Machine-learning estimates, not calculations

| Crystal | Method | Remark | W_sep [J/m²] |
|---|---|---|---|
| Ir(100) (Fm-3m)/Tm(10-10) (P6_3/mmc) interface | surrogate r2SCAN+rVV10 | - | 5.4 |
| Co2MnSi(110) (Fm-3m)/MgAg(100) (Pm-3m) interface | surrogate r2SCAN+rVV10 | - | 2.5 |
| Ti2InN(0001) (P6_3/mmc)/RbErO2(10-14) (R-3m) interface | surrogate r2SCAN+rVV10 | this method failed a lab check: work of separation | 1.5 |
| LaSn3(100) (Pm-3m)/Ti9Se2(010) (Pbam) interface | surrogate r2SCAN+rVV10 | - | 1.9 |
| In(001) (I4/mmm)/LiBr(100) (Fm-3m) interface | surrogate r2SCAN+rVV10 | this method failed a lab check: work of separation | 0.3 |
| V3B2(201) (P4/mbm)/Li2S(110) (Fm-3m) interface | surrogate r2SCAN+rVV10 | this method failed a lab check: work of separation | 1.6 |
| Pm-3m YPt3(110) on I4/mcm Mo5Si3(110) | surrogate r2SCAN+rVV10 | - | 4.4 |
| I4/mcm Zr2Si(001) on P6/mmm TiB2(10-12) | surrogate r2SCAN+rVV10 | - | 4.4 |
| Al(100) (Fm-3m)/TaAs(001) (I4_1md) interface | surrogate r2SCAN+rVV10 | - | 4 |
| Li(111) (Im-3m)/Pd3B(010) (Pnma) interface | surrogate r2SCAN+rVV10 | - | 2.9 |
| Rh(111) coating on Ta2O5(110) | surrogate r2SCAN+rVV10 | this method failed a lab check: a work of adhesion's change between two substrates | 1.4 |
| Pm-3n V3Ge(100) on Pnma Ca2Ge(100) | surrogate r2SCAN+rVV10 | this method failed a lab check: work of separation | 1.8 |
| P213 CoSi(100) on P42/mnm TiO2(110) | surrogate r2SCAN+rVV10 | this method failed a lab check: work of separation | 1.2 |
| Sc(0001) coating on YF3(111) | surrogate r2SCAN+rVV10 | this method failed a lab check: a work of adhesion's change between two substrates | 1.2 |
| Pm-3m NdCd(100) on P63/mmc Tb(0001) | surrogate r2SCAN+rVV10 | - | 2.5 |
| HoTl(110) (Pm-3m)/FePt(101) (P4/mmm) interface | surrogate r2SCAN+rVV10 | - | 3.1 |